Estimated by a model fitted to DFT

compound	theory	work of separation [J m⁻²]
GaGeTe(0001) (R-3m) grown on Rb2Te(111) (Fm-3m)	surrogate r²SCAN+rVV10	0.16
SrBi2Ta2O9(100) (Cmc21) grown on ZnGeAs2(100) (I-42d)	surrogate r²SCAN+rVV10	0.8